Crystal & Symmetry & Method & Result \\
\hline
Ce$_{5}$Ga$_{2}$Te & I4/mcm & ML-r2SCAN & plasma frequency 1.50 eV \\
LaZr$_{7}$Sc$_{16}$Sn$_{8}$B$_{8}$ & P4/nbm & ML-r2SCAN & plasma frequency 1.73 eV \\
Hf$_{3}$RhN$_{2}$ & P6$_{3}$/mmc & ML-r2SCAN & plasma frequency 4.12 eV \\
BaSrGeTeSe5 & Cmc21 & ML-r²SCAN+rVV10 & plasma frequency 2.74 eV \\
CaRhZn$_{2}$ & Pnma & ML-r2SCAN & plasma frequency 3.66 eV \\
Sn2GeAsP2 & Fmm2 & ML-r2SCAN & plasma frequency 6.05 eV \\
La4Pd5Pt2 & P2/m & ML-r2SCAN & plasma frequency 2.87 eV \\
UNi$_{2}$B$_{2}$N & Cm & ML-r2SCAN & plasma frequency 2.07 eV \\
NaTlBi$_{4}$ & Pmmm & ML-r²SCAN+rVV10 & plasma frequency 6.11 eV \\
Ca$_{2}$Ti$_{8}$IrN$_{12}$O & R$\bar{3}$m & ML-r2SCAN & plasma frequency 2.11 eV \\
Ti2GaGeC & Pnma & ML-r²SCAN, from the Fermi surface & mean plasma frequency 3.50 eV \\
Sc$_{2}$InN$_{2}$ & R3m & ML-r2SCAN & plasma frequency 4.09 eV \\
MnTe$_{12}$Pd$_{6}$Au & R3 & ML-r²SCAN+rVV10 & plasma frequency 2.92 eV \\
SiSn$_{3}$Sb$_{3}$Pb$_{4}$ & P1 & ML-r2SCAN & plasma frequency 3.17 eV \\
AgNi$_{2}$VS$_{4}$ & P$\bar{4}$2m & ML-r2SCAN & plasma frequency 0.94 eV \\
Ce$_{3}$Ho$_{3}$Cu$_{33}$Si$_{3}$Pt$_{4}$ & P$\bar{3}$ & ML-r2SCAN & plasma frequency 2.67 eV \\
LaTlBiAs$_{2}$ & P3m1 & ML-r2SCAN & plasma frequency 2.67 eV \\
Fe$_{2}$Ga$_{4}$Al & P4/mbm & ML-r2SCAN & plasma frequency 2.00 eV \\
Y3SiSe2 & P4/mmm & ML-r2SCAN & plasma frequency 3.97 eV \\
N$_{5}$Ge$_{3}$ & Cmmm & ML-r2SCAN & plasma frequency 2.82 eV \\
CaAg$_{9}$Al$_{2}$ & I4$_{1}$/amd & ML-r2SCAN & plasma frequency 4.57 eV \\
Co$_{2}$SiNi$_{6}$Ge$_{3}$ & R3 & ML-r²SCAN, from the Fermi surface & mean plasma frequency 2.33 eV \\
Y$_{2}$ZrRh$_{2}$ & Immm & ML-r2SCAN & plasma frequency 3.50 eV \\
Zr$_{2}$PdNb & Fm$\bar{3}$m & ML-r2SCAN & plasma frequency 5.08 eV \\
Ir$_{2}$Ga$_{2}$Ge & P$\bar{3}$m1 & ML-r2SCAN & plasma frequency 5.86 eV \\
Y2LuCdGaNi6 & P3m1 & ML-r2SCAN & plasma frequency 3.57 eV \\
SrSn$_{2}$Ga$_{9}$ & I4$_{1}$/amd & ML-r2SCAN & plasma frequency 4.63 eV \\
Y$_{3}$Ag$_{2}$Si$_{7}$ & R$\bar{3}$m & ML-r2SCAN & plasma frequency 3.61 eV \\
Ti$_{2}$Ir$_{3}$Rh & P$\bar{3}$m1 & ML-r2SCAN & plasma frequency 3.32 eV \\
AlFe$_{3}$Co$_{5}$Pd$_{6}$W & Cmmm & ML-r2SCAN & plasma frequency 3.86 eV \\
CaCu$_{2}$Ga & R$\bar{3}$m & ML-r2SCAN & plasma frequency 6.43 eV \\
CaYPd$_{2}$Ga$_{2}$ & Cmmm & ML-r2SCAN & plasma frequency 4.79 eV \\